Estimates, from a fitted model

# ML-estimated electrical resistivity [μΩ cm]; ML-estimated average volume per atom [Å³]; ML-estimated tensile modulus [gigapascals]
ErRu2B2N 75, 11.60, 280
Ti2MnGe (space group Fm-3m) 103, 14.95, 170
Ho2Ti3Sb4 (space group P4_12_12) 107, 22.2, 120
La4InGe4 137, 26.8, 90
AgSePt 269, 18.46, 67
Cs0.3Rb0.7 (space group P63/mmc) 25.4, 96.6, 2.1
Dy2Sn2Al4Co 41.0, 20.2, 120
MgV6Sn6 163, 18.08, 180
LiNi2S2 (space group I4/mmm) 73, 14.71, 77
CoC6 56, 8.57, 280
Nd3Ga2SiNi3 (space group P-62m) 129, 19.16, 90
GePd2 27.7, 14.68, 120
HoRh3C 60, 14.01, 200
Al0.98Zn0.02 (space group Fm-3m) 4.24, 16.74, 80
GdAg3Ga7 45.7, 17.92, 100
SrCr2Pt2 54, 19.10, 110